# Predictions of a model fitted to DFT for materials that may not exist (not simulated directly)

Calculations on TiN (100) on InGaP2 (112) [zincblende (110)] with ML-r2SCAN+rVV10 (remark: this method failed a lab check) yield an ideal work of separation (W_sep) of 0.9 J/m².
With ML-r2SCAN+rVV10, we obtain for BeLi5NaTe4 in C2/c (at a temperature of 300 K) a monoisotopic lattice thermal conductivity of 1.2 W m-1 K-1.
With ML-RPBE, we obtain for the TaHf8O3N4(01-12) surface in R-3m a ΔE_C (RPBE) of 1.0 eV.
With ML-r2SCAN, we obtain for Li6Be3B4O12 in P-1 a modulus of rigidity (G) of 56 GPa.
With ML-r2SCAN, we obtain for Sc2BaF8 in C2/m a high-frequency dielectric constant of 2.7.
Calculations on SrNa2F6 in Amm2 with ML-HSE06 yield a predicted E_g of 3.8 eV.
Calculations on Sc2O3Ge3 in Pmmm with ML-r2SCAN yield a modulus of rigidity (G) of 45 GPa.
Calculations on the amorphous SiO2/HfO2 interface modified by an oxide layer of 75 at.% Eu and 25 at.% Ge on a cation basis with ML-r2SCAN (remark: a learned potential made the glass; this method failed a lab check; the HfO2 is largely crystalline) yield a ΔV_th of -0.36 V.
Calculations on melt-quenched amorphous Si-B-Zr-O (cation ratio Si:B:Zr = 46:40:14) with ML-r2SCAN+rVV10 (remark: a learned potential made the glass) yield a modulus of elasticity of 50 GPa.
With ML-r2SCAN+U, we obtain for the V3Al4AsO16(110) surface in I2_13 (from the bulk band edges) an IP of 9.3 eV.
With ML-r2SCAN with HSE06 band edges, we obtain for the interface between YH2 and Si (100) (remark: this method failed a lab check) an n-type barrier height of 0.1 eV.
Calculations on C6H8CaO7 in Cc with ML-HSE06 yield a predicted E_g of 6.2 eV.
Calculations on ZrBi2O5 in Aea2 with ML-r2SCAN+rVV10 yield an E_form of -2.2 eV/atom.
With ML-r2SCAN, we obtain for C8H22MnSi2 in P-1 (at a temperature of 300 K) a monoisotopic lattice thermal conductivity of 1.5 W m-1 K-1.
Calculations on Se6Rh5Pt in P-1 with ML-r2SCAN yield an E_form of -0.4 eV/atom.
With ML-r2SCAN+D3, we obtain for melt-quenched amorphous Si-Te-Ge (38 at.% Te and 10 at.% Ge, balance Si) (remark: a learned potential made the glass) an E_form of 0.0 eV/atom.